Estimated by a model fitted to DFT

According to surrogate r²SCAN, interstitial sulfur (S_i) diffusion in rhombohedral LiTaO3 (R3c) (charge state 0) has a migration barrier of 0.78 eV.